Surrogate-model predictions for materials that may not exist (not first-principles results):

ML-HSE06 run on W3Y2O12 in Pba2, no. 32, point defect O_{i} (remark: further charges may be stable) finished: (+1/0) thermodynamic transition level above the valence band edge = 1.2 eV
an ML model of the study of a defect (r2SCAN, against HSE06's band edges) run on MnBiSbS4 in P21, no. 4, point defect Cl_{S} (remark: further charges may be stable) finished: mid-gap defect formation energy in the most favourable chemical-potential limit = 0.3 eV
ML-DD-RSH-CAM run on PdLi2O2 in Immm, no. 71, point defect H_{i} (remark: further charges may be stable) finished: acceptor ionization energy (0/−1) = 3.5 eV
ML-r2SCAN+rVV10 with HSE06 band edges run on C2/m SrBi2O4(100) on Ia-3 AgSbF6(110) finished: ΔEv (SrBi2O4 relative to AgSbF6) = 1.5 eV